## ordered NbP0.5As0.5 (P6_3/mmc, no. 194), neutral phosphorus-site vacancy, under phosphorus-rich conditions
ML-r²SCAN results
formation energy E_f: 3.49 eV

## Ti6Pt5Au (Immm)
ML-r²SCAN results
formation energy from the elements: -0.89 eV/atom

## In2IrSb4 (C2/m, no. 12)
ML-r²SCAN results
predicted electronic band gap: 0.00 eV

## Hf5Sc4Zn (P4/mmm, no. 123)
ML-r²SCAN results
modulus of elasticity in shear: 47.8 GPa

## Mo5Sb6 (P-6m2)
ML-r²SCAN results
modulus of elasticity in shear: 69 GPa

## NTi2 (I4/mcm, no. 140)
ML-r²SCAN results
direction-averaged coefficient of linear thermal expansion (CLTE) at 300 K: 5.9 ppm/°C

## B2Ca3O6 (P-1, no. 2), (-143) surface plane
ML-r²SCAN results
surface energy σ: 0.73 J/m²

## Sb(0001) in contact with monoclinic tungsten trioxide-structured WO3(−101)
ML-r²SCAN+rVV10 with HSE06 band edges results
electron Schottky barrier: 0.15 eV

## Y12Fe2Cu4Ni9 (I4mm)
ML-r²SCAN results
incompressibility: 81 GPa

## Cu8O7 (I-4m2, no. 119)
ML-HSE06 results
predicted electronic band gap: 1.36 eV

## CCo3Zn3 (Fd-3m, no. 227), neutral carbon-site vacancy, under carbon-rich conditions
ML-r²SCAN results
formation energy E_f: 0.14 eV

## AgV(SO4)2 (C2/m)
ML-r²SCAN+U results
modulus of elasticity in shear: 22.8 GPa